This document contains no calculations or measurements, only machine-learned estimates of what each named method would give. Some random noise has been added.

At the ML-r2SCAN level, the segregation energy (dopant energy at the best interface site minus that inside the semiconductor) for interstitial Hf at the interface between Hf5Ge3 and Si(111) (remark: an idealized interface) is about -3.3 eV.
If ML-HSE06 is used for an interstitial N atom bound to the B4V cluster in germanium, the resulting capture energy (drop in energy on adding one neutral interstitial to the neutral cluster) is 3.8 eV.
Estimated incremental interstitial binding energy for the Zr_i defect bound to the dopant-decorated vacancy Te4V in Ge (Fd-3m) (remark: all defects neutral) (ML-HSE06): about 1.52 eV.
For a defect pair in Si (Fd-3m) with substitutional Hf on the Si site next to Cl on the Si sublattice, ML-HSE06 gives the neutral complex binding energy as 2.2 eV.
Turning to Au(111) in contact with corundum-type Ga2O3(11-20) across an interface containing Ti at 1/4 monolayer coverage (remark: not checked against measurements), the ML-r2SCAN relaxed separation work amounts to about 1.1 J/m2.
With ML-r2SCAN, the interface segregation energy (referenced to the dopant inside the semiconductor, negative if the best interface site attracts it) for the B_i defect where Bi (arsenic type) meets SiGe(001) (remark: an idealized interface) is -2.22 eV.
With the ML-HSE06 functional, the pair stabilization energy (energy saved by combining two neutral defects into a neutral complex) for Hf at a site normally held by Ge directly beside one Y atom in place of a host Ge atom in Ge works out to about 1.9 eV.
According to ML-r2SCAN, the segregation energy per atom (most stable interface position minus a position inside the semiconductor) for an interface between YGe and Si(111) containing In on a host lattice site (remark: an idealized interface) equals about -1.4 eV.
